These calculated values have been blurred a little, so none is exact

We ran approximate HSE06 on a defect pair of a substitutional W impurity at the Hf site and a substitutional C impurity at the O site in monoclinic HfO₂ (remark: C_O–W_Hf can rearrange into a lower defect) and found that its binding energy E_b for neutral defects (positive if bound) is 4.35 eV.
We ran approximate HSE06 on a defect pair of a substitutional Cl impurity at the C site and a substitutional B impurity at the C site in 4H-SiC and found that its binding energy E_b for (B_C–Cl_C)⁻² formed from B_C⁻¹ + Cl_C⁻¹ (positive if bound) is 0.13 eV.